# ML estimates for known or invented materials (not calculations)

ML-r2SCAN shifted to the HSE06 gap + SOC predicts that BiTl₃O₆ (P2₁/c) has a 589 nm birefringence of 0.133. ML-r2SCAN shifted to the HSE06 gap gives NbGe₄Bi₅O₁₈ (C2/m) a 589 nm birefringence of 0.070. ML-r2SCAN+rVV10 shifted to the HSE06 gap gives B₉H₈V₂O₇ (Fdd2) a 589 nm birefringence of 0.178. ML-r2SCAN shifted to the HSE06 gap predicts that Na₂W₄S₁₃ (P-1) has a 589 nm birefringence of 0.31. ML-r2SCAN+rVV10 shifted to the HSE06 gap gives Sn4GeTe5 (I-4) a 589 nm birefringence of 0.64. ML-r2SCAN+U shifted to the HSE06 gap predicts that Ba₃U₄O₁₂ (C2/m) has a 589 nm birefringence of 0.082. ML-r2SCAN shifted to the HSE06 gap gives Er₃Ge₃O₁₀F (P2₁/c) a 589 nm birefringence of 0.027. ML-r2SCAN+U shifted to the HSE06 gap gives NiHf₂O₆ (P2/c) a 589 nm birefringence of 0.34. ML-r2SCAN shifted to the HSE06 gap gives NaBa₂NpO₆ (C2/m) a 589 nm birefringence of 0.0163. ML-r2SCAN+U+rVV10 shifted to the HSE06 gap predicts that KMnICl₂ (P2₁/m) has a 589 nm birefringence of 0.074. ML-r2SCAN+U shifted to the HSE06 gap gives MgZnV2O7 (C2/m) a 589 nm birefringence of 0.128. ML-r2SCAN+rVV10 shifted to the HSE06 gap predicts that TeS₂ (tellurium disulfide) (P2₁/c) has a 589 nm birefringence of 0.88. ML-r2SCAN+rVV10 shifted to the HSE06 gap gives CaGeI₄ (C2/m) a 589 nm birefringence of 0.125. ML-r2SCAN+rVV10 shifted to the HSE06 gap predicts that K₄Ti₃Tl₆Sn₄S₁₉ (P2₁) has a 589 nm birefringence of 0.103. ML-r2SCAN+rVV10 shifted to the HSE06 gap predicts that Sr5OSe4 (I4) has a 589 nm birefringence of 0.0102. ML-r2SCAN+U shifted to the HSE06 gap predicts that C₂O₂(PO₄) (C2/m) has a 589 nm birefringence of 0.242.